Machine-learning estimates, not calculations

| Compound | Theory | Remark | Interfacial work of separation [J m-2] |
|---|---|---|---|
| Fm-3m Rh(100) on I4/mcm Cr5B3(001) | ML-predicted r2SCAN+rVV10 | - | 6.49 |
| NiB(111) [Cmcm]/MgH2(100) [P42/mnm] interface | ML-predicted r2SCAN+rVV10 | this method failed a lab check: work of separation | 1.57 |
| IrGe(001) [Pnma]/TaO2(110) [P42/mnm] interface | ML-predicted r2SCAN+rVV10 | - | 1.32 |
| Ag3Sn(001) [Pmmn]/In(110) [I4/mmm] interface | ML-predicted r2SCAN+rVV10 | - | 1.21 |
| LuRh2(111) [Fd-3m]/Zr2InN(0001) [P63/mmc] interface | ML-predicted r2SCAN+rVV10 | - | 4.83 |
| Fm-3m Ni(100) on Fm-3m PbS(100) | ML-predicted r2SCAN+rVV10 | this method failed a lab check: work of separation | 2.03 |
| MnPd(001) [P4/mmm]/SrHfO3(010) [Pnma] interface | ML-predicted r2SCAN+rVV10 | this method failed a lab check: work of separation | 1.67 |
| C(100) [Fd-3m]/KErS2(10-11) [R-3m] interface | ML-predicted r2SCAN+rVV10 | - | 1.38 |
| Fm-3m Ag(111) on P21/c Pd7Se2(10-1) | ML-predicted r2SCAN+rVV10 | - | 2.28 |
| Rh(110) [Fm-3m]/Y5Si3(0001) [P63/mcm] interface | ML-predicted r2SCAN+rVV10 | - | 4.39 |
| Zn(0001) on top of Mo-terminated MoB2(0001) | ML-predicted r2SCAN+rVV10 | this method has passed no lab check, and failed one on pairs that react | 3.31 |
| CuTe(001) [Pmmn]/Zr5Al3C(10-11) [P63/mcm] interface | ML-predicted r2SCAN+rVV10 | - | 1.77 |
| Zn(0001) [P63/mmc]/TaSi2(0001) [P6422] interface | ML-predicted r2SCAN+rVV10 | - | 2.22 |
| MnPt(101) [P4/mmm]/KLaTe2(01-12) [R-3m] interface | ML-predicted r2SCAN+rVV10 | this method failed a lab check: work of separation | 1.23 |
| SrTiO3(100) [Pm-3m]/ThSe2(100) [Pnma] interface | ML-predicted r2SCAN+rVV10 | - | 0.43 |
| Fm-3m TbTe(100) on P4/mmm CoPt(001) | ML-predicted r2SCAN+rVV10 | - | 2.7 |
| YInO3(10-10) [P63cm]/BaZnOS(010) [Cmcm] interface | ML-predicted r2SCAN+rVV10 | - | 0.71 |
| Pmn21 AgCu2PS4(010) on Pmn21 Cu2ZnSiS4(010) | ML-predicted r2SCAN+rVV10 | - | 0.78 |
| CaMoO4(001) [I41/a]/PrAlO3(01-12) [R-3c] interface | ML-predicted r2SCAN+rVV10 | - | 1.5 |
| SrMg2As2(0001) [P-3m1]/HfS2(0001) [P-3m1] interface | ML-predicted r2SCAN+rVV10 | - | 0.58 |
| TaNi3(001) [Pmmn]/GeO2(101) [P42/mnm] interface | ML-predicted r2SCAN+rVV10 | this method failed a lab check: work of separation | 2.55 |
| MgAu(110) [Pm-3m]/NaInS2(10-14) [R-3m] interface | ML-predicted r2SCAN+rVV10 | this method failed a lab check: work of separation | 0.75 |
| Zr3Ge(100) [P42/n]/InBi(001) [P4/nmm] interface | ML-predicted r2SCAN+rVV10 | - | 2.12 |
| TiB(001) [Pnma]/AlB2(10-11) [P6/mmm] interface | ML-predicted r2SCAN+rVV10 | - | 3.77 |